Compound; Symmetry; Case; Functional; E_f (close antisite pair) [eV]
Co2GeS4; Fd-3m; Ge/Co site exchange, charge: 0; ML-r2SCAN; 1.40
HfPd2Au6; C2/m; Au/Hf site exchange, charge: 0; ML-r2SCAN; 0.98
Al9Bi2Sb9; P63/m; Bi/Sb site exchange, charge: 0; ML-r2SCAN+rVV10; 0.04
Gd3Ga2Pd2C4; Im-3m; Ga/Pd site exchange, charge: 0; ML-r2SCAN; 1.54
C6H9BrN4O; P-1; H/Br site exchange, charge: 0; ML-r2SCAN; 2.06
Zn2NiFeAl4; R-3m; Fe and Ni on each other's sites, charge: 0; ML-r2SCAN; -0.05
FrBe2(LaO3)F2; R-3c; La and Be on each other's sites, charge: 0; ML-r2SCAN; 3.89
Ga2O; R-3; Ga/O site exchange, charge: 0; ML-r2SCAN+U; 2.28